Compound; Symmetry; Functional; Remark; Result
wolframite-structured InTaO4 (010) covered by Pt (111); -; ML-r2SCAN+rVV10; this method failed a lab check; work of interfacial separation per unit area 1.3 J/m²
monoclinic Li2Ni3(P2O7)2; P21/c, #14; ML-HSE06; -; high-frequency relative permittivity 2.8